crystal & space group & method & refractive index at 589 nm (along c) \\
\hline
Ac2GeCl2 & P-3m1 & ML-r²SCAN+rVV10 shifted to the HSE06 gap & 3.29 \\
CsTi2(NO4)3 & P2_1, No. 4 & ML-r²SCAN shifted to the HSE06 gap & 1.83 \\
CsKNa2Ta2Ag2S8 & P-1, No. 2 & ML-r²SCAN shifted to the HSE06 gap & 2.27 \\
Ag2BiGaTe4 & Pmn2_1, No. 31 & ML-r²SCAN shifted to the HSE06 gap & 3.88 \\
CsKCa4Mn2O10 & P2_1/c, No. 14 & ML-r²SCAN+U shifted to the HSE06 gap & 1.94 \\
NaVO2(SO4) & Pbcm, No. 57 & ML-r²SCAN shifted to the HSE06 gap & 1.94 \\
CaSeO4 & P6_422, No. 181 & ML-r²SCAN shifted to the HSE06 gap & 1.68 \\
TiSb4O12 & I4/mmm, No. 139 & ML-r²SCAN shifted to the HSE06 gap & 2.11 \\
Be2(RbO3)Cl & R-3c & ML-r²SCAN shifted to the HSE06 gap & 1.55 \\
NaHoTl6Os3F28 & Pmn2_1, No. 31 & ML-r²SCAN shifted to the HSE06 gap & 1.77 \\
K8HfSn3H24O24 & P-1, No. 2 & ML-r²SCAN shifted to the HSE06 gap & 1.60 \\
K2NaFeH6 & P-3m1, No. 164 & ML-r²SCAN shifted to the HSE06 gap & 1.66 \\
Sn16BiSb7F56 & Pnma & ML-r²SCAN+rVV10 shifted to the HSE06 gap & 1.84 \\
Y6CoTeMo3O21 & Imm2, No. 44 & ML-r²SCAN shifted to the HSE06 gap & 2.25 \\
PdTe6O13 & R-3, No. 148 & ML-r²SCAN+U shifted to the HSE06 gap & 2.30 \\
TiInO3 & P63/mmc & ML-r²SCAN+U shifted to the HSE06 gap & 2.36 \\
Zn2InAsSe5 & Cmc2_1, No. 36 & ML-r²SCAN shifted to the HSE06 gap with spin–orbit coupling & 3.85 \\
Ba2ZnSnO5 & P4/nbm, No. 125 & ML-r²SCAN shifted to the HSE06 gap & 2.02 \\
Rb2Ca(TeO3)2 & R-3m & ML-r²SCAN shifted to the HSE06 gap & 1.73 \\
KTl3UO5 & Cm & ML-r²SCAN shifted to the HSE06 gap & 2.27 \\
Rb2CuAuS2 & C2/m, No. 12 & ML-r²SCAN+rVV10 shifted to the HSE06 gap & 2.23 \\
NH4Zn2(BO3)F2 & R3, No. 146 & ML-r²SCAN+rVV10 shifted to the HSE06 gap & 1.54 \\
Ca2OS3 & Amm2, No. 38 & ML-r²SCAN+U shifted to the HSE06 gap & 2.22 \\
Sr2GeO4 & Pnma, No. 62 & ML-r²SCAN shifted to the HSE06 gap & 1.74 \\
K4Zn2SnGe & Amm2 & ML-r²SCAN shifted to the HSE06 gap & 4.66 \\
Fr2RaBr2Cl2 & I4/mmm, No. 139 & ML-r²SCAN shifted to the HSE06 gap with spin–orbit coupling & 1.71 \\
CuBiZrSe2S & Cmcm, No. 63 & ML-r²SCAN shifted to the HSE06 gap & 4.68 \\
InPaS4 & P4/mmm, No. 123 & ML-r²SCAN+rVV10 shifted to the HSE06 gap & 3.69 \\
Tl2ZrBr5F & I4mm, No. 107 & ML-r²SCAN+rVV10 shifted to the HSE06 gap & 2.14 \\
Sr2InTaO6 & P4mm, No. 99 & ML-r²SCAN shifted to the HSE06 gap with spin–orbit coupling & 2.02 \\
SrCsF3 & R3m, No. 160 & ML-r²SCAN shifted to the HSE06 gap & 1.48 \\
Sr15NpSi3Sn4N12 & Pmn2_1, No. 31 & ML-r²SCAN shifted to the HSE06 gap & 2.78 \\